Approximate values from a learned model for real and hypothetical materials (not simulated directly):

Compound	Space group	Theory	Remark	Result
C10H12La2O16	P21/c	ML-r²SCAN+rVV10	-	hole effective mass m_h* 8.6 m_e
VN(100)/ML ZrSe3	-	ML-r²SCAN+rVV10	-	ideal work of separation (unrelaxed) 1.05 J/m2
tetragonal Ba2PbO4(001) on top of cubic Li2Te(110), fit 2	-	ML-r²SCAN+rVV10 with HSE06 band edges	-	barrier height for holes going from the film to the substrate -1.74 eV
NaSbO3/BaTiO3 on PrScO3(001)	-	an ML model of a dielectric-dependent hybrid+SOC	this method failed a lab check	barrier height for electrons going from the first layer to the second layer 1.17 eV
C2Pt3S4	Fmmm, #69	ML-r²SCAN+rVV10	-	B_0 57 GPa
Bi2Hf6S15	Pc, #7	ML-DFT (r2SCAN)	-	estimated band gap 1.47 eV
GdNbO4(100)	Pmn2_1, #31	ML-DFT (r2SCAN)	-	surface formation energy 1.02 J/m2
Ho3WO6(BO3)	P6_3, #173	ML-DFT (r2SCAN)	without LO-TO splitting	highest Γ-point phonon frequency 1316 cm⁻¹